Q: What does ML-r2SCAN meta-GGA give for orthorhombic cesium potassium magnesium fluoride CsK2MgF5 (No. 71)?
A: The estimated Eg is 7.13 eV.

Q: What does ML-r2SCAN meta-GGA give for the (11-24) surface of CuSc4Al (P-6m2)?
A: The work function is 3.42 eV.